Estimated by a model fitted to DFT

Formula; Symmetry; System; Functional; Migration barrier [eV]
diamond-cubic C; -; Au interstitial migration, net charge 0; ML-estimated HSE06; 1.21
β-Si3N4; -; O interstitial migration, doubly positive; estimated r2SCAN; 1.22
monoclinic ZrO2; -; Fe interstitial migration, doubly positive; ML-predicted r2SCAN; 3.03
4H-SiC; -; Sn interstitial migration, net charge +4; ML-estimated r2SCAN; 3.59
zincblende GaSb; -; Au interstitial migration, singly negative; ML-r2SCAN; 0.64
polar orthorhombic HfO2; -; In interstitial migration, triply positive; ML-predicted r2SCAN; 2.11
zincblende GaP; -; v_P-mediated C_P diffusion, doubly positive; surrogate r2SCAN; 2.38
CdTe; F-43m; vanadium migration by the interstitial mechanism, zinc-blende, charge +1; ML-predicted r2SCAN; 0.74
zincblende AlAs; -; Mo interstitial migration, net charge 0; surrogate r2SCAN; 1.51
tetragonal SnO; -; Pt interstitial migration, doubly positive; ML-estimated r2SCAN; 1.14
ordered zincblende In0.5Ga0.5As; -; Ru interstitial migration, singly positive; estimated r2SCAN; 0.54
rhombohedral YOF; -; Cr interstitial migration, net charge 0; surrogate r2SCAN; 1.71
fluorite-type CaF2; -; In interstitial migration, singly positive; ML-predicted HSE06; 1.15
bixbyite Sc2O3; -; Fe interstitial migration, triply positive; ML-r2SCAN; 1.53
orthorhombic Si2N2O; -; Sc interstitial migration, singly positive; surrogate r2SCAN; 0.82
θ-Al2O3; -; v_Al-mediated Ta_Al diffusion, singly negative; ML-predicted r2SCAN; 2.78